Properties predicted by machine learning for known or invented materials (not calculations)

crystal & symmetry & system & method & remark & transition level above valence band (+1/0) [eV] \\
\hline
tristrontium tungstate & No. 148 & C-on-O substitution (C$_\text{O}$) & ML-r2SCAN with HSE06 band edges & further charges may be stable & 3.22 \\
ZnP2Cl & P21/c, no. 14 & Sm incorporated on the P sublattice & ML-r2SCAN with HSE06 band edges & further charges may be stable; 4f levels left out & 0.67 \\
Ga2TiO4F2 & Pnma & Mo on Ga's site & ML-hybrid DFT (HSE06) & further charges may be stable & 3.58 \\
WSc$_2$O$_6$ & No. 31 & Zr-on-Sc substitution (Zr$_\text{Sc}$) & ML-r2SCAN with HSE06 band edges & further charges may be stable & 3.59 \\
Ga$_2$ZnGeN$_4$ & No. 121 & S-on-N substitution (S$_\text{N}$) & ML-DD-RSH-CAM & further charges may be stable & 3.49 \\
Li2ZnNi2TiO6 & C2/m & Al on Zn's site & ML-r2SCAN with HSE06 band edges & further charges may be stable & 3.24 \\
CuYTeS & No. 14 & Zr-on-Y substitution (Zr$_\text{Y}$) & ML-DD-RSH-CAM & further charges may be stable & 0.90 \\
CaAl2HfO6 & I41/a & O vacancy & ML-DD-RSH-CAM & further charges may be stable & 5.35 \\
CuLiP$_2$S$_6$ & No. 84 & antisite S on the Cu sublattice (S$_\text{Cu}$) & ML-r2SCAN with HSE06 band edges & further charges may be stable & 0.87 \\
PdZnRa$_2$O$_5$ & No. 36 & O monovacancy (V$_\text{O}$) & ML-r2SCAN with HSE06 band edges & further charges may be stable & 1.15 \\
ThSe2Br2 & C2/m & interstitial Br & ML-DD-RSH-CAM & further charges may be stable & 1.22 \\
praseodymium oxychloride & No. 129 & Pr self-interstitial (Pr$_\text{i}$) & ML-DD-RSH-CAM & further charges may be stable; 4f levels left out & 5.51 \\
Na$_2$BaO$_2$ & No. 15 & N-on-O substitution (N$_\text{O}$) & ML-hybrid DFT (HSE06) & further charges may be stable & 1.00 \\
Cr2CaO4 & I41/a & Al on Ca's site & ML-hybrid DFT (HSE06) & further charges may be stable & 3.18 \\
Cu$_2$BaO$_2$ & No. 141 & Mg-on-Cu substitution (Mg$_\text{Cu}$) & ML-r2SCAN with HSE06 band edges & further charges may be stable & 2.39 \\
Mg5CuO6 & C2/m & O vacancy & ML-hybrid DFT (HSE06) & further charges may be stable & 2.27 \\
CaSc2TiO6 & R3 & Y on Ca's site & ML-r2SCAN with HSE06 band edges & further charges may be stable & 4.13 \\
tin(IV) sulfide & No. 166 & O-on-S substitution (O$_\text{S}$) & ML-r2SCAN+rVV10 with HSE06 band edges & further charges may be stable & 0.07 \\
yttrium oxytungstate & No. 150 & N-on-O substitution (N$_\text{O}$) & ML-hybrid DFT (HSE06) & further charges may be stable & 2.02 \\
CdMgGe$_2$As$_4$ & No. 82 & Sb-on-Ge substitution (Sb$_\text{Ge}$) & ML-r2SCAN+rVV10 with HSE06 band edges & further charges may be stable & 1.06 \\
BiAlNi$_2$Ti$_2$ & No. 122 & O-on-Bi substitution (O$_\text{Bi}$) & ML-hybrid DFT (HSE06) & further charges may be stable & 0.27 \\
bismuth indate & No. 33 & Cl-on-O substitution (Cl$_\text{O}$) & ML-r2SCAN with HSE06 band edges & further charges may be stable & 3.37 \\
GaInP$_2$ & No. 115 & antisite P on the In sublattice (P$_\text{In}$) & ML-r2SCAN with HSE06 band edges & further charges may be stable & 1.10 \\
Mg$_2$SrP$_2$ & No. 148 & P monovacancy (V$_\text{P}$) & ML-DD-RSH-CAM & further charges may be stable & 2.26 \\
YDS & No. 14 & Zr-on-Y substitution (Zr$_\text{Y}$) & ML-r2SCAN with HSE06 band edges & further charges may be stable & 5.25 \\
Sr$_7$GeN$_6$ & No. 60 & Si-on-N substitution (Si$_\text{N}$) & ML-r2SCAN with HSE06 band edges & further charges may be stable & 1.08 \\
SnZn$_2$Se$_4$ & No. 82 & Na-on-Sn substitution (Na$_\text{Sn}$) & ML-r2SCAN+rVV10 with HSE06 band edges & further charges may be stable & 0.42 \\
RuRb$_3$H$_7$ & No. 99 & Rb monovacancy (V$_\text{Rb}$) & ML-DD-RSH-CAM & further charges may be stable & 1.50 \\
titania & No. 61 & F-on-O substitution (F$_\text{O}$) & ML-hybrid DFT (HSE06) & further charges may be stable & 3.74 \\
RhP2 & P21/c & S on P's site & ML-hybrid DFT (HSE06) & further charges may be stable & 0.76 \\
P-phase copper(I) tetrathiomolybdate & - & F-on-S substitution (F$_\text{S}$) & ML-r2SCAN+rVV10 with HSE06 band edges & further charges may be stable & 0.91 \\
LiBiS$_2$ & No. 62 & Br-on-S substitution (Br$_\text{S}$) & ML-hybrid DFT (HSE06) & further charges may be stable & 2.26 \\